Surrogate-model predictions

* R-3m CuAlO2(01-12) grown on Fd-3m C(110): ML-estimated r2SCAN+rVV10 work of separation per unit area 1.6 J/m2